# Estimates from a network trained on simulations

[ML-r2SCAN+rVV10] Fm-3m CoSi2(111) on P21/m V2O5(001): shortest film–substrate distance = 1.66 Å
[ML-r2SCAN+rVV10] Pnma GdScO3(100) on I-42d CuGaS2(110), fit 2: shortest film–substrate distance = 1.88 Å
[ML-r2SCAN+rVV10] Nb₃B₄(001)/orthorhombic perovskite barium titanate (100) stack: shortest film–substrate distance = 2.06 Å
[ML-r2SCAN+rVV10] tungsten trioxide (001)/tantalum oxynitride (100) stack: shortest film–substrate distance = 2.06 Å
[ML-r2SCAN+rVV10] tantalum diarsenide (101̄)/silver gallium sulfide (110) stack: shortest film–substrate distance = 2.39 Å
[ML-r2SCAN+rVV10] Ta₄N₅(100)/platinum silicide (101) stack: shortest film–substrate distance = 1.88 Å
[ML-r2SCAN+rVV10] ditantalum nitride (101̄0)/copper zinc germanium sulfide (001) stack: shortest film–substrate distance = 2.17 Å
[ML-r2SCAN+rVV10] TaRuSb(110)/cobalt monosilicide (100) stack: shortest film–substrate distance = 2.37 Å
[ML-r2SCAN+rVV10] cubic zinc sulfide (110)/strontium selenide (100) stack: shortest film–substrate distance = 2.54 Å
[ML-r2SCAN+rVV10] P4/mbm Ta3B2(110) on Fm-3m CoSi2(111): shortest film–substrate distance = 2.18 Å
[ML-r2SCAN+rVV10] CuNbO₃(110)/magnesium germanide (111) stack: shortest film–substrate distance = 1.94 Å
[ML-r2SCAN+rVV10] silver sulfate (011)/cubic zinc sulfide (100) stack: shortest film–substrate distance = 2.04 Å
[ML-r2SCAN+rVV10] monoclinic hafnium oxide (111̄)/strontium sulfide (100) stack: shortest film–substrate distance = 2.46 Å
[ML-r2SCAN+rVV10] Pnnm RuSb2(010) on P63/mmc Ti(0001): shortest film–substrate distance = 2.63 Å
[ML-r2SCAN+rVV10] Pn-3m Cu2O(110) on R3m BaTiO3(11-20), fit 2: shortest film–substrate distance = 1.83 Å
[ML-r2SCAN+rVV10] I4/mcm Ta2B(001) on P63/mmc Nb2GaC(0001): shortest film–substrate distance = 2.72 Å
[ML-r2SCAN+rVV10] Pm-3n Nb3Sn(100) on Cmc21 K2S3(110): shortest film–substrate distance = 2.35 Å
[ML-r2SCAN+rVV10] Pm-3n Nb3Pt(100) on Fm-3m TiN(100): shortest film–substrate distance = 2.11 Å
[ML-r2SCAN+rVV10] tetragonal yttrium disilicide (101)/NdCuS₂(110) stack: shortest film–substrate distance = 2.37 Å
[ML-r2SCAN+rVV10] ruthenium(101̄0)/strontium oxide (100) stack: shortest film–substrate distance = 2.16 Å
[ML-r2SCAN+rVV10] Im-3m Fe(100) on P42/mnm MoO2(001), fit 2: shortest film–substrate distance = 1.86 Å
[ML-r2SCAN+rVV10] arsenic telluride (100)/MgSe₂(100) stack: shortest film–substrate distance = 3.12 Å
[ML-r2SCAN+rVV10] molybdenum mononitride (101̄0)/FeAl₃Si₂(110) stack: shortest film–substrate distance = 1.84 Å
[ML-r2SCAN+rVV10] cubic cadmium selenide (110)/beryllium selenide (110) stack: shortest film–substrate distance = 2.27 Å
[ML-r2SCAN+rVV10] Fm-3m TiC(100) on Fm-3m AgBr(110), fit 2: shortest film–substrate distance = 2.20 Å
[ML-r2SCAN+rVV10] PdP₂O₆(210)/magnesium oxide (100) stack: shortest film–substrate distance = 2.02 Å
[ML-r2SCAN+rVV10] gallium phosphide (111)B/potassium(110) stack: shortest film–substrate distance = 2.96 Å
[ML-r2SCAN+rVV10] P4/nmm LaOF(001) on R-3m NaRhO2(10-14): shortest film–substrate distance = 2.12 Å
[ML-r2SCAN+rVV10] Fm-3m Ar(100) on I4/mmm Sr4P2O(001): shortest film–substrate distance = 3.45 Å
[ML-r2SCAN+rVV10] Mo₃Te₄(112̄0)/hafnium nitride (100) stack, lattice match 2: shortest film–substrate distance = 2.81 Å
[ML-r2SCAN+rVV10] cubic germanium telluride (100)/AlGaN₂(110) [wurtzite (10-10)] stack: shortest film–substrate distance = 1.96 Å
[ML-r2SCAN+rVV10] zinc chloride (010)/lithium phosphide (101̄0) stack: shortest film–substrate distance = 2.19 Å